Rough figures, taken from calculations and perturbed at random.

With exchange and correlation described by approximate DFT (r2SCAN), the lowest energy found at a separation of 3.56 Å relative to the nearest-neighbor pair (charge state +2) for P on C's site next to P on C's site in C (Fd-3m) is -1.92 eV.
The entry for migration of the Re(Ir)–V(Ir) pair in Ir records the approximate DFT (r2SCAN) solute-vacancy binding energy (positive = attractive) as -0.1 eV.
Here the band offset VBM(In₀.₅₆₂₅Ga₀.₄₃₇₅P₀.₉₃₇₅Sb₀.₀₆₂₅) − VBM(ZnS₀.₃₇₅Se₀.₆₂₅) for the In₀.₅₆₂₅Ga₀.₄₃₇₅P₀.₉₃₇₅Sb₀.₀₆₂₅/ZnSSe (Se content 62.5%) interface, pseudomorphic on GaAs(110) is given by approximate HSE06 + spin-orbit coupling as about 1.01 eV.
In the case of Be substituting for Al or In at the In₀.₅Al₀.₅As/InP(001) interface (1.43×10¹⁴/cm²), the impurity segregation energy (interface minus bulk In₀.₅Al₀.₅As) from approximate hybrid DFT (HSE06) is about 0.01 eV.
With approximate DFT (r2SCAN), the interfacial segregation energy (Ge bulk reference) for Zn in place of Ge at the interface of GaAs on Ge(110) (1.46×10¹⁴ per cm²) is -0.1 eV.
Note that the approximate DFT (r2SCAN) energy of vacancy formation for migration of the Ru(Pt)–V(Pt) pair in Pt (remark: The final single points moved r2SCAN's barrier by -0.27 eV, so it depends on the k-points, or on which electronic state a run finds) is 0.8 eV.
Within the approximate hybrid DFT (HSE06) approximation, the migration energy in the (0 0 1) plane for S migration by the interstitial mechanism in GaN (P63mc, wurtzite, charge 0) takes the value about 1.25 eV.
For reference, the approximate DFT (r2SCAN) ΔG_seg at grain boundaries for Al-doped hcp-Co at 800 K is -0.18 eV.
Entry for the Mo₀.₅W₀.₅Te₂/PtSeTe vdW heterojunction (remark: this method failed a lab check: barrier for holes): approximate r2SCAN+rVV10 with HSE06 band edges band offset VBM(PtSeTe) − VBM(Mo₀.₅W₀.₅Te₂) = 0.22 eV.
With the approximate DFT (r2SCAN) functional, the lowest energy found at a separation of 4.05 Å relative to the nearest-neighbor pair (charge state -3) for C(O)–Al(Zr) in monoclinic ZrO₂ (P2₁/c, No. 14) works out to about -0.1 eV.
Note that the approximate DFT (r2SCAN) lowest energy found at a separation of 4.17 Å relative to the nearest-neighbor pair (charge state +3) for Si on Sc's site next to a vacancy of O in cubic Sc2O3 (Ia-3) is about 1.28 eV.
We report the approximate r2SCAN (Ansatz, grain ang: 15, mesh ang: 45, relaxed ang: 10) segregation energy per point defect for a Σ11(113) Co GB with C inserted interstitially at position 1 as about -0.24 eV.
We report the approximate r2SCAN+rVV10 with HSE06 band edges band offset VBM(ZnSnSb₂) − VBM(CuAlO₂) for ZnSnSb₂(100)/rhombohedral CuAlO₂(011̄2) as 1.26 eV.
Turning to Zr migration by the vacancy mechanism in Al (Fm-3m, fcc, on Al's site, paired with a vacancy of Al), the approximate DFT (r2SCAN) solute-vacancy binding energy (positive = attractive) amounts to 0.15 eV.
Estimated band offset CBM(β-Al₁.₅In₀.₅O₃) − CBM(β-Al₁.₂₅In₀.₂₅Ga₀.₅O₃) for the β-Al₁.₂₅In₀.₂₅Ga₀.₅O₃/β-(Al₀.₇₅In₀.₂₅)₂O₃ interface, pseudomorphic on β-Al₁.₅In₀.₅O₃(2̄01) (approximate dielectric-dependent hybrid + spin-orbit coupling): 0.20 eV.
The binding energy for (Al(Si)–Be(Si))′ formed from Al(Si)′ + Be(Si)× (positive means attraction) obtained with approximate hybrid DFT (HSE06) for Be(Si)–Al(Si) in 4H-SiC is about -0.03 eV.
In the approximate hybrid DFT (HSE06) description of migration of the In interstitial in rutile TiO₂ (P4₂/mnm, No. 136, charge state +3) (remark: In r2SCAN a form with the displaced host atom further from the guest, or the host further rearranged, lies up to 0.5 eV below the lowest compact form), the ΔEm for 3D migration is about 1.0 eV.
